Output of a DFT surrogate for real and hypothetical materials:

## AcP (space group P63/mmc), Ac migration by the interstitial mechanism, charge: 2, path: the easiest
ML-r²SCAN on a learned potential's paths results
migration energy ΔEm: 1.0 eV

## IrC (space group Pm-3m)
ML-DFT (PBEsol) results
formation energy per atom: 0.3 eV/atom

## Al4 O5 (space group P-3)
ML-r2SCAN meta-GGA results
rigidity modulus: 83 GPa

## cubic C(100) covered by tetragonal InGaAs2(100) [zincblende (110)]
ML-r²SCAN+rVV10 with HSE06 band edges results
valence band lineup (InGaAs2 measured from C): 0.3 eV

## Bi2 Pb2 Se5 (space group P-3m1)
ML-r2SCAN meta-GGA results
estimated Eg: 0.8 eV

## Al2 Au8 La3 Si1 (space group P-3m1)
ML-r2SCAN meta-GGA results
bare plasma frequency ωpl: 3.7 eV

## Cu3 La3 Ni1 (space group C2/m)
ML-r2SCAN meta-GGA results
bare plasma frequency ωpl: 2.7 eV

## Cr1 P1 Pt5(101) surface (space group P4/mmm)
ML-r2SCAN meta-GGA results
E_surf: 1.8 J/m2

## Na3Ca2PaS6 (space group C2/m)
ML-r²SCAN+rVV10 results
hole effective mass: 2.6 m0

## Fr1 Na2 Nb1 Se4 (space group I-42m), V_Na center, at the chemical potential limit most favorable to the defect
ML-r²SCAN with HSE06 band edges results
remark: further charges may be stable
E_form (EF at midgap): 0.5 eV

## Al5 Ca1 Pt4 (space group P21), pair of Al_Pt and Pt_Al antisite defects, charge: 0
ML-r2SCAN meta-GGA results
formation energy of a close antisite pair: 1.9 eV

## Ca2 I2 Te1(0001) surface (space group R-3m)
ML-r²SCAN+rVV10 results
ionization potential (IP): 6.3 eV

## Zn2TeSe (space group R3m), Ni on Zn's site
ML-r²SCAN+rVV10 with HSE06 band edges results
remark: further charges may be stable
(+/0) level relative to the valence band maximum: 0.0 eV

## PtSe2 (space group P63/mmc), Se migration by the vacancy mechanism, charge: -2, path: the easiest
ML-r²SCAN+rVV10 on a learned potential's paths results
migration energy ΔEm: 1.8 eV

## La2In3Sn5Pt4 (space group Cmmm)
ML-r2SCAN meta-GGA results
formation energy per atom: -0.7 eV/atom

## InP/Zn0.75Mg0.25Se on GaSb(001)
ML-HSE06 + spin-orbit coupling results
remark: this method failed a lab check
conduction band lineup (Zn0.75Mg0.25Se measured from InP): 0.4 eV

## amorphous Ho0.6Ge0.4O1.24N0.31 on 4H-SiC
ML-r²SCAN with hybrid band edges results
remark: a learned potential made the glass; this method failed a lab check; 4f levels left out
electron injection barrier: 0.1 eV

## Pb2 S5 Zn1 Zr1 (space group Cmc21)
ML-HSE06 hybrid DFT results
estimated Eg: 1.8 eV

## ScZrAuPd (space group F-43m)
ML-r2SCAN meta-GGA results
rigidity modulus: 29 GPa

## TiPd6Al (space group P4/mmm), neutral Pd vacancy, Pd-rich
ML-r2SCAN meta-GGA results
defect formation enthalpy ΔHf: 1.6 eV

## Ru2VGe (space group Fm-3m)
ML-r2SCAN meta-GGA results
rigidity modulus: 116 GPa

## LiAlF4 (space group I41/a)
ML-r2SCAN meta-GGA results
static relative permittivity: 6.4

## PtGe on top of diamond(100)
ML-r²SCAN with HSE06 band edges results
remark: this method failed a lab check
n-type Schottky barrier: 4.6 eV

## ordered Hf0.75Ti0.25N (space group R-3m), V_N× center, μ_N at the N-rich limit
ML-r2SCAN meta-GGA results
defect formation enthalpy ΔHf: 3.3 eV